Estimates for ideal, clean interfaces

[estimated r²SCAN+rVV10] hexagonal YGa2(11-20)/rhombohedral RbNdS2(0001) (remark: this method failed a lab check: work of separation): work of separation (WoS) = 0.5 J/m²
[estimated r²SCAN+rVV10] Ni(001) on LaScO3(010) (orthorhombic perovskite structure) (remark: this method failed a lab check: a work of adhesion's change between two substrates): interfacial cleavage energy = 1.7 J/m²
[estimated r²SCAN+rVV10] P63/mmc Sr(0001) on Pm-3m Pd3Sn(111): work of separation (WoS) = 2.2 J/m²
[estimated r²SCAN+rVV10] Pm-3m MgAu(100) on Cmce Ga(100): work of separation (WoS) = 1.8 J/m²
[estimated r²SCAN+rVV10] P4/mmm MnPd(001) on Fm-3m Al(110): work of separation (WoS) = 3.6 J/m²
[estimated r²SCAN+rVV10] cubic HfW2(111)/cubic Li3Sb(110) (remark: this method failed a lab check: work of separation): work of separation (WoS) = 2.3 J/m²
[estimated r²SCAN+rVV10] tetragonal NbIr(100)/hexagonal Ru7B3(10-10): work of separation (WoS) = 5.6 J/m²
[estimated r²SCAN+rVV10] Pnma CoB(110) on I4/mmm TiAl3(001): work of separation (WoS) = 4.4 J/m²
[estimated r²SCAN+rVV10] cubic CsH(100)/orthorhombic CuSbS2(001): work of separation (WoS) = 0.5 J/m²
[estimated r²SCAN+rVV10] cubic LaSb(100)/tetragonal Sr2Nb5O9(001): work of separation (WoS) = 0.8 J/m²
[estimated r²SCAN+rVV10] cubic TiN(100)/cubic VTc(110): work of separation (WoS) = 2.7 J/m²
[estimated r²SCAN+rVV10] Y(0001) on BaO-ended BaSnO3(001) (cubic perovskite structure) (remark: this method failed a lab check: a work of adhesion's change between two substrates): interfacial cleavage energy = 1.3 J/m²
[estimated r²SCAN+rVV10] tetragonal GdVO4(100)/cubic ZrO2(111): work of separation (WoS) = 1.2 J/m²
[estimated r²SCAN+rVV10] hexagonal Yb3Si5(10-11)/hexagonal BaAgSb(10-10) (remark: this method failed a lab check: work of separation): work of separation (WoS) = 1 J/m²
[estimated r²SCAN+rVV10] rutile-structured GeO2(100) with a Sr(111) overlayer (remark: this method failed a lab check: a work of adhesion's change between two substrates): interfacial cleavage energy = 2.4 J/m²
[estimated r²SCAN+rVV10] Pm-3m ScRh3(111) on I4/mcm CuAl2(110): work of separation (WoS) = 4.4 J/m²
[estimated r²SCAN+rVV10] tetragonal Mo5Ge3(100)/cubic Na3OCl(100) (remark: this method failed a lab check: work of separation): work of separation (WoS) = 1.8 J/m²
[estimated r²SCAN+rVV10] Si2N2O(110) with a Li(110) overlayer (remark: this method failed its lab check): interfacial cleavage energy = 2.4 J/m²
[estimated r²SCAN+rVV10] orthorhombic BaPd(111)/orthorhombic FeSe2(001) (remark: this method failed a lab check: work of separation): work of separation (WoS) = 1.4 J/m²
[estimated r²SCAN+rVV10] cubic MgAg(100)/tetragonal HfSiS(001): work of separation (WoS) = 1 J/m²
[estimated r²SCAN+rVV10] hexagonal BaAg5(0001)/cubic ZnFe2O4(111) (remark: this method failed a lab check: work of separation): work of separation (WoS) = 1.8 J/m²
[estimated r²SCAN+rVV10] cubic ScNi2(111)/orthorhombic RuAl2(101) (remark: this method failed a lab check: work of separation): work of separation (WoS) = 4.2 J/m²
[estimated r²SCAN+rVV10] Fd-3m ZrW2(100) on Fd-3m TiW(111) [bcc (111)]: work of separation (WoS) = 5.3 J/m²
[estimated r²SCAN+rVV10] cubic Sr3SnO(100)/orthorhombic LaBO3(101) (remark: this method failed a lab check: work of separation): work of separation (WoS) = 1.3 J/m²
[estimated r²SCAN+rVV10] monoclinic TaAs2(20-1)/orthorhombic GeS(100) (remark: this method failed a lab check: work of separation): work of separation (WoS) = 0.5 J/m²
[estimated r²SCAN+rVV10] cubic HoHg(100)/tetragonal Cu2ZnGeS4(001) (remark: this method failed a lab check: work of separation): work of separation (WoS) = 3.3 J/m²
[estimated r²SCAN+rVV10] monoclinic TiS3(10-1)/tetragonal ZnF2(100): work of separation (WoS) = 0.5 J/m²
[estimated r²SCAN+rVV10] Im-3m W(111) on R-3m Ba2NF(01-12) (remark: this method failed a lab check: work of separation): work of separation (WoS) = 1.7 J/m²
[estimated r²SCAN+rVV10] trigonal SnS2(0001)/orthorhombic GeSe(100): work of separation (WoS) = 0.3 J/m²
[estimated r²SCAN+rVV10] cubic Ir(110)/cubic YH2(111): work of separation (WoS) = 3.6 J/m²
[estimated r²SCAN+rVV10] cubic HfRu(100)/tetragonal Ba4Sb2O(001) (remark: this method failed a lab check: work of separation): work of separation (WoS) = 1.7 J/m²
[estimated r²SCAN+rVV10] tetragonal Ti5Si4(101)/cubic Ir(110): work of separation (WoS) = 5.8 J/m²